Q: What does ML-DFT (r2SCAN) give for ZnB2MoN4 (I-4) (temperature: 300)?
A: The mean lattice thermal conductivity with one isotope of each element at 300 K by the Boltzmann equation in r2SCAN is 40 W/(m K).

Task: estimate the ML-DFT (r2SCAN) result for orthorhombic TiMgAs2O8 (Cmm2, #35) (at 300 K).
Answer: isotopically pure lattice thermal conductivity 12.6 W/(m K)

Q: What does ML-DFT (r2SCAN) give for hexagonal YNiLa3S7 (P6_3, #173) (at 300 K)?
A: The isotopically pure lattice thermal conductivity is 1.39 W/(m K).

Q: What does ML-DFT (r2SCAN) give for trigonal GaInSe3 (P31c, #159) (at 300 K)?
A: The isotopically pure lattice thermal conductivity is 3.6 W/(m K).